Estimated by a model fitted to DFT

Task: estimate the ML-estimated HSE06 result for the F_O-Ni_La pair in rhombohedral LaAlO3 (R-3c).
Answer: fixed-charge binding energy for F_O(+1) + Ni_La(+2) → F_O–Ni_La(+3) -0.01 eV

Q: What does surrogate HSE06 give for Sc on Al's site next to interstitial Cl in wurtzite AlN?
A: The Fermi-level-dependent binding energy at the conduction band's bottom is 0.69 eV.

Q: What does ML-predicted HSE06 give for the Cl_C substitutional defect immediately neighbouring one S atom in place of a host C atom in 3C-SiC?
A: The binding energy (positive if they attract) (Cl_C(+1) + S_C(+2) → Cl_C–S_C(+3)) is -0.68 eV.

Q: What does ML-predicted HSE06 give for the Ti_Si-Na_i complex in diamond cubic Si?
A: The neutral complex dissociation energy is 0.18 eV.

Task: estimate the ML-estimated HSE06 result for Y on the Cu site beside S replacing an O atom in Cu2O (Pn-3m).
Answer: complex binding energy for total charge 0 0.04 eV

Task: estimate the ML-predicted HSE06 result for a complex of Ca at a Hf site and substitutional Ca on the Hf sublattice in polar orthorhombic HfO2.
Answer: complex binding energy with E_F at the conduction band's bottom -0.67 eV

Task: estimate the estimated HSE06 result for Zn on Y's site next to a vacancy of O in bixbyite Y2O3.
Answer: binding energy with the Fermi level at mid-gap 1.64 eV

Task: estimate the ML-DFT-HSE06 result for interstitial vanadium neighboring a Lu-for-Zr substitution in monoclinic ZrO2.
Answer: pairing energy (Lu_Zr′ + vanadium_i^{•} -> (Lu_Zr–vanadium_i)^{×}, positive if bound) 0.41 eV